Estimates for ideal, clean interfaces

formula & theory & remark & work of separation [J/m²] \\
\hline
IrGe$_{4}$(10$\bar{1}$1) with a TaMoN(001) overlayer & ML-predicted r2SCAN+rVV10 & - & 1.7 \\
SrPd$_{5}$(10$\bar{1}$0) with a TiTe$_{2}$(0001) overlayer & ML-predicted r2SCAN+rVV10 & - & 1.65 \\
AgCd$_{2}$GaS$_{4}$(110) with a DyH$_{2}$(111) overlayer & ML-predicted r2SCAN+rVV10 & this method failed a lab check: work of separation & 1.21 \\
t-HfO$_{2}$(001) with a RbAlF$_{4}$(001) overlayer & ML-predicted r2SCAN+rVV10 & - & 0.14 \\
Pmmn RuB2(001) on Pnma BeAl2O4(100) & ML-predicted r2SCAN+rVV10 & this method failed a lab check: work of separation & 3.11 \\
Fm-3m HoAs(100) on Pm-3m HfIr3(100) & ML-predicted r2SCAN+rVV10 & - & 3.78 \\
P-6m2 TaN(10-11) on R-3m B6As(01-12) & ML-predicted r2SCAN+rVV10 & this method failed a lab check: work of separation & 3.42 \\
P42/mnm IrO2(110) on P63/mmc Sm(0001) & ML-predicted r2SCAN+rVV10 & - & 5.42 \\